# Neural-network predictions

crystal; theory; remark; conduction band discontinuity ΔEc (positive if higher in the insulator) [eV]
1L MoTe₂ channel with an amorphous AlTaO₄ dielectric; ML-r²SCAN with hybrid band edges; "a learned potential made the glass; this method failed a lab check"; 0.94
Si₃Ge channel with an amorphous Hg₀.₇Ga₀.₃O₁.₁₅ dielectric; ML-r²SCAN with hybrid band edges; "a learned potential made the glass; this method failed a lab check"; -0.53
GaN channel with an amorphous Ta₀.₇Sr₀.₃O₂.₀₅ dielectric; ML-r²SCAN with hybrid band edges; "a learned potential made the glass; this method failed a lab check"; 1.72
1L MoS₂ channel with an amorphous P₀.₆Ti₀.₄O₁.₇ dielectric; ML-r²SCAN with hybrid band edges; "a learned potential made the glass; this method failed a lab check"; 1.18